formula	symmetry	functional	compression modulus [GPa]
Nb3ZnFeB3Mo2	Cmcm	ML-LDA	268